Machine-learning estimates, not calculations

Compound & Theory & Remark & Work of separation [J/m²] \\
\hline
cubic ThN (111)/tetragonal Pt₃Ge (101) & ML-predicted r2SCAN+rVV10 & - & 4.48 \\
monoclinic Ni₃Sn₄ (100)/hexagonal GaN (0001)A & ML-predicted r2SCAN+rVV10 & this method failed a lab check: work of separation & 2.08 \\
hexagonal Ba₄Ta₂O₉ (0001)/rhombohedral KPrO₂ (0001) & ML-predicted r2SCAN+rVV10 & - & 1.05 \\
rutile RuO₂ (100)/perovskite GdGaO₃ (001) & ML-predicted r2SCAN+rVV10 & this method failed a lab check: work of separation & 2.85 \\
cubic Cu₃Au (111)/hexagonal Ru (0001) & ML-predicted r2SCAN+rVV10 & - & 4.14 \\
B2 TiTc (110)/L10 NbIr (110) & ML-predicted r2SCAN+rVV10 & - & 5.21 \\
Fm-3m Au(111) on Pnma SrH2(100) & ML-predicted r2SCAN+rVV10 & this method failed a lab check: work of separation & 1.29 \\
Cu (001)/Nb₂O₅ (110) (B-type pentoxide type) & ML-predicted r2SCAN+rVV10 & this method failed a lab check: a work of adhesion's change between two substrates & 1.1 \\